These calculated values have been blurred a little, so none is exact.

Within the approximate HSE06 approximation, the top of the highest hop in which the guest moves for diffusion of oxygen-site fluorine via oxygen vacancies in hexagonal La₂O₃ (charge state +3) (remark: The guest and the vacancy have formal charges of one sign, so they may repel, and be kept together only by the definition) takes the value 0.49 eV.
Checked the approximate r²SCAN+rVV10 with HSE06 band edges hole barrier for a FeB-type ZrGe(001) contact to tetragonal BaTe₂(101) (remark: this method failed a lab check: a barrier's change between two metals on one substrate) and got about 0.40 eV.
Note on In(101) on LiGaO2(100) (β-NaFeO2 structure) (remark: this method failed a lab check: a work of adhesion's change between two substrates): work of separation with approximate r²SCAN+rVV10 is about 0.97 J/m².
Applied to the junction between Si and Si₀.₅₆₂₅Ge₀.₄₃₇₅, pseudomorphic on Si₀.₇₅Ge₀.₂₅(001), approximate HSE06 with spin–orbit coupling gives the hole barrier from the first layer into the second as about -0.2 eV.
The approximate HSE06 functional places the transition level above valence band (-2/-3) for substitutional hafnium on the aluminum site neighboring substitutional chlorine on the oxygen site (Hf_Al–Cl_O) in α-Al₂O₃ (remark: the host may rearrange around Cl_O–Hf_Al(-2); the host may rearrange around Cl_O–Hf_Al(-3); some electrons of Cl_O–Hf_Al(-3) may be the host's own; a lower state of Cl_O–Hf_Al(-3) may be missing) at about 7.86 eV.
Here the binding energy (positive if they attract) (Mg_Hf(0) + Y_Hf(-1) → Mg_Hf–Y_Hf(-1)) for substitutional yttrium on the hafnium site neighboring substitutional magnesium on the hafnium site (Y_Hf–Mg_Hf) in monoclinic ordered Hf₀.₅Zr₀.₅O₂ (Pc, ordered alloy) (remark: Mg_Hf–Y_Hf can rearrange into a lower defect; the host may rearrange around Mg_Hf(0)) is given by approximate r²SCAN as about 1.01 eV.
For Cu solute in W at 450 K, approximate r²SCAN gives the segregation energy at the deepest site as about -1.38 eV.
Turning to the arsenic dopant replacing silicon at site 1 of atomic plane 5 (coordinated by 4 Si) at the interface between silicon and amorphous Ti₀.₅₀Si₀.₅₀, sample 3, the approximate HSE06 with spin–orbit coupling shift of the electron barrier amounts to -0.55 eV.
The approximate HSE06 data give the metastable transition level below conduction band (+1/0) for Sn on Ga's site next to interstitial O in β-Ga2O3 (C2/m) (remark: Sn_Ga–O_i(+1) is lower with its parts further apart) as about 1.4 eV.
The approximate HSE06 data give the migration barrier (within the (0 0 1) plane) for Zn migration by the interstitial mechanism in InGaAs2 (P-4m2, ordered zinc-blende, charge +2) as 0.45 eV.
For substitutional sulfur neighboring substitutional bismuth (S_Si–Bi_Si) in Si, approximate HSE06 gives the binding energy (positive if they attract) (Bi_Si(+1) + S_Si(0) → Bi_Si–S_Si(+1)) as 1.00 eV.
For reference, the approximate HSE06 transition level above valence band (0/-1) for a vacancy of O next to a vacancy of O in cubic Sc2O3 (Ia-3) is about 5.19 eV.
Applied to substitutional nitrogen on the oxygen site neighboring substitutional hafnium on the indium site (N_O–Hf_In) in bixbyite In₂O₃, approximate HSE06 gives the binding energy (positive if they attract) (between neutral defects) as 1.51 eV.
At the approximate r²SCAN level, the migration barrier (in all three dimensions) for Ca migration by the vacancy mechanism in BN (F-43m, zinc-blende, on B's site, paired with a vacancy of B, charge -4) is 3.82 eV.
Checked the approximate r²SCAN migration barrier (along [1 2 -1]) for diffusion of aluminum-site zinc via aluminum vacancies in corundum Al₂O₃ (charge state -4) (remark: The guest and the vacancy have formal charges of one sign, so they may repel, and be kept together only by the definition) and got about 2.67 eV.
Question: For a film of crystalline Ta₃TiC₄ on HfO₂, with 4.5 O/nm² at the interface (remark: a learned potential made the glass), what is the unrelaxed work of separation in approximate r²SCAN? Answer: about 4.3 J/m².
